Estimates from a network trained on simulations for known or invented materials.

ML-r²SCAN+rVV10 run on tetragonal Sc2Ba3F12 (P4/mbm) finished: shear modulus = 32 GPa
ML-DFT (r2SCAN) run on tetragonal Sn3ZnPd4Ca2 (P-4m2) finished: shear modulus = 14 GPa
ML-DFT (r2SCAN) run on BaAg2 (P6/mmm) finished: shear modulus = 16 GPa
ML-DFT (r2SCAN) run on orthorhombic Au3Ga4In2Zr9 (Cmmm) finished: shear modulus = 50 GPa